Q: What does ML-r2SCAN+rVV10 give for glassy Si0.71Zr0.2Al0.09Ox (remark: a learned potential made the glass)?
A: The modulus of elasticity in tension is 71 GPa.

Task: estimate the ML-r2SCAN+rVV10 result for monoclinic SiCO4 (space group P2/c).
Answer: shear modulus G 20 GPa

Task: estimate the ML-DFT (r2SCAN) result for rhombohedral V4MgLi2B10F2 (space group R-3m).
Answer: estimated energy gap 0.0 eV

Task: estimate the ML-DFT (r2SCAN) result for tetragonal intermetallic Ba2Pt4In3Sn (space group P-4m2).
Answer: estimated energy gap 0.0 eV